RaZnAm2S5 (I4/mcm) was studied in ML-HSE, where its estimated band gap equals 1.05 eV.
TlVO4Cl (C2/m) was studied in ML-HSE, where its estimated band gap equals 1.74 eV.
Within ML-HSE, Li₂MgSiTe₄ (#121) is found to have an estimated band gap of 2.17 eV.
CaPdGa₁₁ (#12) was studied in ML-HSE, where its estimated band gap equals 0.00 eV.
Na₃NdNp₂S₆ (#12) was studied in ML-HSE (remark: 4f levels left out), where its estimated band gap equals 1.48 eV.
Within ML-HSE, Sr7BiRuW2O18 (C2/c) is found to have an estimated band gap of 1.92 eV.
PbPt₂O₄ (#2) was studied in ML-HSE, where its estimated band gap equals 0.00 eV.
Within ML-HSE, Sr₃ScYS₆ (#167) is found to have an estimated band gap of 3.25 eV.
C₁₆H₁₄N₄S₂ (#7) was studied in ML-HSE, where its estimated band gap equals 3.49 eV.
Within ML-HSE, Tl₂Cu₂UTe₄ (#12) is found to have an estimated band gap of 0.95 eV.
Within ML-HSE, Sc3TiMg3N8 (R-3m) is found to have an estimated band gap of 0.00 eV.
CsRbP3 (Fmmm) was studied in ML-DD-RSH-CAM with spin-orbit coupling, where its estimated band gap equals 1.83 eV.
Within an ML model of an optimally tuned hybrid with spin-orbit coupling, Ac₂Be₂O₅ (#15) is found to have an estimated band gap of 6.68 eV.
Within ML-HSE06+D3, Ac₂AgSbSe₅ (#62) is found to have an estimated band gap of 1.53 eV.
Within ML-HSE, Cu₃Mn₂Se₈ (#2) is found to have an estimated band gap of 0.00 eV.
Within ML-HSE, Tl3Pb2Br2F7 (P-1) is found to have an estimated band gap of 3.96 eV.